Sc3Mo9P4C2 (space group Amm2) / ML-DFT-r2SCAN / absorption cross section per particle volume (C_abs/V) for a small sphere immersed in water, 400 to 700 nm 10.9 μm²/μm³
Cd2Ni3Ge5 (space group Ibam) / ML-DFT-r2SCAN / absorption cross section per particle volume (C_abs/V) for a small sphere immersed in water, 400 to 700 nm 13.6 μm²/μm³